Crystal & Space group & System & Functional & Remark & Result \\
\hline
Cs6K6Ge3PbO13 & P-1 & (010) surface, from the bulk band edges & ML-r2SCAN & - & ionization potential 2.70 eV \\
rhombohedral potassium actinium cerium sulfide K$_3$Ac$_3$CeS$_8$ & R-3m & - & ML-HSE06 & - & predicted band gap E$_g$ 2.58 eV \\
In0.75Ga0.25P/InAs0.1875P0.8125 on InP(110) & - & - & ML-HSE06 with spin–orbit coupling & this method failed a lab check & ΔE$_v$ (In$_{0.75}$Ga$_{0.25}$P relative to InAs$_{0.1875}$P$_{0.8125}$) -0.06 eV \\
monoclinic cesium rubidium potassium hydride CsRbKH$_3$ & P2$_1$/m & - & ML-HSE06 & - & predicted band gap E$_g$ 3.69 eV \\
orthorhombic SrSn(001) grown on monoclinic Al$_2$Ge$_2$O$_7$(100) & - & - & ML-r2SCAN+rVV10 & this method failed a lab check & separation work 1.54 J/m2 \\
Al0.3125Ga0.6875Sb/In0.125Al0.875Sb on In0.625Al0.375Sb(001) & - & - & ML-HSE06 with spin–orbit coupling & this method failed a lab check & ΔE$_v$ (Al$_{0.3125}$Ga$_{0.6875}$Sb relative to In$_{0.125}$Al$_{0.875}$Sb) 0.31 eV \\
monoclinic intermetallic Zr$_2$Rh$_2$Ir & Cm & - & ML-r2SCAN & - & bulk modulus B$_0$ 199 GPa \\
tetragonal LaLi$_2$BSe$_4$ & I-42m & - & ML-r2SCAN & - & CBM effective mass 0.49 mₑ \\
a-Sm$_{0.7}$Zn$_{0.3}$O$_{1.35}$ in contact with single-layer MoTe$_2$ & - & - & ML-r2SCAN with hybrid band edges & a learned potential made the glass; this method failed a lab check; 4f levels left out & ΔE$_c$ (Sm$_{0.7}$Zn$_{0.3}$O$_{1.35}$ relative to MoTe$_2$) 2.20 eV \\
amorphous W54Ti25Zr21 oxide & - & - & ML-r2SCAN & a learned potential made the glass & total dielectric constant (electronic + ionic) 14.4 \\
NbVGa2 & Pmc21 & (110) surface & ML-r2SCAN & - & surface formation energy 1.77 J/m2 \\
SrTi$_{0.5}$Hf$_{0.5}$O$_3$/Sr$_{0.5}$Pb$_{0.5}$Sn$_{0.75}$Ti$_{0.25}$O$_3$ on Ba$_{0.5}$Pb$_{0.5}$ZrO$_3$(001) & - & - & an ML model of a dielectric-dependent hybrid with spin–orbit coupling & this method failed a lab check & ΔE$_v$ (SrHf$_{0.5}$Ti$_{0.5}$O$_3$ relative to Sr$_{0.5}$Pb$_{0.5}$Sn$_{0.75}$Ti$_{0.25}$O$_3$) -0.52 eV \\
K(110) on Sr-ended SrHfO3(010) (orthorhombic perovskite structure) & - & - & ML-r2SCAN+rVV10 with HSE06 band edges & - & E$_c$ − E$_F$ at the interface 1.70 eV \\
triclinic CrY$_2$Ca$_2$CO$_{12}$ & P-1 & - & ML-r2SCAN+U & without LO-TO splitting & top zone-centre optical mode 1378 cm⁻¹ \\
monoclinic intermetallic Ca$_2$Pt$_2$In & C2/c & (010) surface plane & ML-r2SCAN & - & work function 3.37 eV \\
non-crystalline Co$_{73}$Fe$_{20}$B$_7$ & - & - & ML-r2SCAN & a learned potential made the glass & formation energy relative to the pure elements 0.07 eV atom⁻¹ \\
Si$_{0.73}$Mg$_{0.17}$Ti$_{0.1}$O$_{1.22}$N$_{0.407}$ glass & - & - & an ML model of a learned potential & - & mass density (ρ) 2.65 g/cm3 \\
S2I2O11 & Pna21 & - & ML-r2SCAN & - & r2SCAN electronic dielectric constant 3.55 \\
trigonal BaZnCuSiNi$_8$ & P-31m & - & ML-r2SCAN & - & intraband plasma frequency 3.04 eV \\
rhombohedral yttrium iodide Y$_3$I$_2$ & R-3m & - & ML-r2SCAN & - & electron-phonon resistivity at 300 K 126 micro-ohm cm \\
Rh(001)/tungsten carbide-type MoC(10−11) & - & - & ML-r2SCAN+rVV10 & this method failed a lab check & ideal work of separation (W$_{sep}$) 4.94 J/m2 \\
Ge$_{89}$As$_{11}$ glass & - & - & ML-r2SCAN+rVV10 & a learned potential made the glass & formation energy relative to the pure elements 0.18 eV atom⁻¹ \\
Ga$_7$Ge$_{26}$Te$_{14}$Se$_{53}$ glass & - & - & ML-HSE06 & a learned potential made the glass & predicted E$_g$ (without band tails) 1.88 eV \\
Sc4MnZn3 & P4/mmm & (103) surface & ML-r2SCAN & - & work function 3.63 eV \\
tetragonal Mn$_2$Lu$_3$Ge$_2$As & I-4m2 & - & ML-r2SCAN & - & E$_{form}$ -0.83 eV atom⁻¹ \\
tetragonal ScSiTe$_6$As$_4$ & I4mm & - & ML-HSE06 & - & predicted band gap E$_g$ 0.00 eV \\
SrVO$_3$–ZnO(000-1) interface & - & - & ML-r2SCAN & - & interfacial energy 0.34 J/m2 \\
MgZrN2 & I41/amd & Pt on N's site & ML-r2SCAN with HSE06 band edges & further charges may be stable & (0/+) CTL above the VBM 1.34 eV \\
NbC(100)/single-layer PtTe$_2$ contact & - & - & ML-r2SCAN+rVV10 with HSE06 band edges & this method failed a lab check & E$_c$ − E$_F$ at the interface 0.50 eV \\
Nb(110)/single-layer HfS$_2$ contact & - & - & ML-r2SCAN+rVV10 with HSE06 band edges & this method failed a lab check & E$_c$ − E$_F$ at the interface 0.44 eV \\
monoclinic SbAsO$_3$ & P2$_1$/c & hydrogen at an interstitial site & ML-DD-RSH-CAM & further charges may be stable & (-/0) CTL above the VBM 3.97 eV \\
(Al$_2$O$_3$)$_{0.242}$(HfO$_2$)$_{0.398}$(TiO$_2$)$_{0.36}$ glass & - & - & ML-r2SCAN with HSE06's shift & a learned potential made the glass; this method failed a lab check & predicted optical band gap E$_g$ from the Tauc plot 4.31 eV \\